# Surrogate-model predictions for possibly hypothetical materials (not simulated directly)

- In0.75Al0.25P0.9375Sb0.0625/In0.5Al0.5As0.5Sb0.5 interface, strained to InP0.9375Sb0.0625 (110): ML-HSE06 + spin-orbit coupling estimated band gap of In0.5Al0.5As0.5Sb0.5 1.03 eV
- MgS0.8125Se0.1875/In0.5Al0.5P on Ge(001): ML-HSE06 + spin-orbit coupling estimated band gap of In0.5Al0.5P 2.19 eV
- InP0.25As0.75/Hg0.3125Cd0.6875S0.375Se0.625 interface, strained to InP (001): ML-HSE06 + spin-orbit coupling estimated band gap of Hg0.3125Cd0.6875S0.375Se0.625 0.98 eV
- Ga0.9375In0.0625P/In0.5Ga0.5As0.25P0.75 interface, strained to GaP (001): ML-HSE06 + spin-orbit coupling estimated band gap of In0.5Ga0.5As0.25P0.75 1.53 eV
- GaAs0.75Sb0.25/InAs0.1875P0.8125 on GaAs0.6875Sb0.3125(001): ML-HSE06 + spin-orbit coupling estimated band gap of InAs0.1875P0.8125 1.19 eV
- Mg0.625Zn0.375Se/Zn0.5Hg0.5Se interface, strained to In0.1875Al0.8125As (001): ML-HSE06 + spin-orbit coupling estimated band gap of Hg0.5Zn0.5Se 0.85 eV
- Sn/Ga0.5In0.5P interface, strained to GaAs (001): ML-HSE06 + spin-orbit coupling estimated band gap of In0.5Ga0.5P 1.86 eV
- AlAs0.4375P0.5625/Al0.75Ga0.25As on GaAs(001): ML-HSE06 + spin-orbit coupling estimated band gap of Al0.75Ga0.25As 1.96 eV
- In0.125Al0.3125Ga0.5625N/Ga0.75In0.25N interface, strained to Al0.25Ga0.75N (10−10): ML-HSE06 + spin-orbit coupling estimated band gap of In0.25Ga0.75N 2.34 eV
- In0.4375Al0.1875Ga0.375P/GaP0.4375As0.5625 interface, strained to GaAs (001): ML-HSE06 + spin-orbit coupling estimated band gap of GaAs0.5625P0.4375 1.68 eV
- Al0.5625Ga0.4375N/Mg0.375Zn0.625O on Al0.5Ga0.5N(10−10): ML-HSE06 + spin-orbit coupling estimated band gap of Mg0.375Zn0.625O 3.54 eV
- In0.1875Al0.8125As/Al0.4375Ga0.5625As on In0.125Ga0.875As(001): ML-HSE06 + spin-orbit coupling estimated band gap of Al0.4375Ga0.5625As 1.80 eV